rhombohedral GdHfCdC6N11 (R-3m) by ML-HSEsol -> ε(0) 8.9